Predictions of a model fitted to DFT for real and hypothetical materials (not calculations):

- Rb₂CaPaS₄ [P2/m, no. 10]: ML-HSE06 estimated band gap 2.13 eV
- NaFeTe₂O₈ [Cmmm, no. 65]: ML-HSE06 estimated band gap 2.35 eV
- ordered CaTe₀.₂Se₀.₈ [I4/m, no. 87]: ML-HSE06 estimated band gap 2.72 eV
- InGeGaS [R3m]: ML-HSE06 estimated band gap 0.84 eV
- H₁₈C₉S₃N₈ [P1̄, no. 2]: ML-HSE06 estimated band gap 3.97 eV
- K₂Pd₂UTe₄ [C2/m, no. 12]: ML-HSE06 estimated band gap 0.00 eV
- ordered CuHg₀.₅Cd₀.₅Te₁.₅S₀.₅ [Cm, no. 8]: ML-QSGW estimated band gap 0.29 eV
- Ge₂SbS₂ [C2/m, no. 12]: ML-HSE06 estimated band gap 0.00 eV
- GeB₄O₈ [C2, no. 5]: ML-HSE06 estimated band gap 7.29 eV
- Sc₃IrO₆ [R3̄, no. 148]: ML-HSE06 estimated band gap 3.85 eV
- CaMn₃Ti₄O₁₂ [Im3̄, no. 204]: ML-HSE06 estimated band gap 2.39 eV
- MgThNi₂Bi₂ [R3m, no. 160]: ML-GW (G0W0@HSE06) estimated band gap 0.38 eV
- RbGa(SeO₄)₂ [P3̄, no. 147]: ML-HSE06 estimated band gap 5.34 eV
- Ba2YAgF8 [I4/mmm]: ML-HSE06 estimated band gap 5.18 eV
- Cu2BC4NI2 [I-42d]: ML-HSE06 estimated band gap 1.03 eV
- CsAs7 [Pbcm]: ML-HSE06 estimated band gap 1.63 eV
- Ge₁₀H₂₆Co₃N₄O₂₀P₄ [P1̄, no. 2]: ML-HSE06 estimated band gap 3.91 eV
- Ba₄Nb₂O₉ [P6̄, no. 174]: ML-HSEsol estimated band gap 4.89 eV
- Cs2CaZnCl6 [Fm-3m]: ML-HSE06 estimated band gap 5.68 eV
- KCd₂InSe₄ [Pmn2₁, no. 31]: ML-HSE06 estimated band gap 1.93 eV
- ordered Li₂Mg₀.₅Zn₀.₅Nb₄O₈ [R3̄m, no. 166]: ML-HSE06 estimated band gap 1.98 eV
- HoGaBr₆ [R3̄m, no. 166]: ML-HSE06 (remark: 4f levels left out) estimated band gap 3.42 eV
- Be₂B₆O₁₁ [P1̄, no. 2]: ML-HSE06 estimated band gap 9.25 eV
- La₂Tb₃Y₄Ti₃O₁₈ [P1̄, no. 2]: ML-HSE06 (remark: 4f levels left out) estimated band gap 1.92 eV
- TbDyTl₂Se₂S₂ [P2₁/m, no. 11]: ML-HSE06 (remark: 4f levels left out) estimated band gap 1.80 eV
- Mg30Al3Co5O41 [R3c]: ML-GW (G0W0@r2SCAN) estimated band gap 3.13 eV
- BaSrNBr [R-3m]: ML-HSE06 estimated band gap 2.35 eV
- KLiHfS₃ [Cmcm, no. 63]: ML-DD-RSH-CAM with spin-orbit coupling estimated band gap 3.06 eV
- Ag₃Cu₃P₂S₈ [P2₁/c, no. 14]: ML-HSE06 estimated band gap 2.47 eV
- C₃H₁₀N₂O₃ [P1, no. 1]: ML-HSE06 estimated band gap 6.46 eV
- CsNb10V2AsPt5 [R-3m]: ML-HSE06 estimated band gap 0.00 eV
- Zn₃I₂ [Fddd, no. 70]: ML-HSE06 estimated band gap 2.05 eV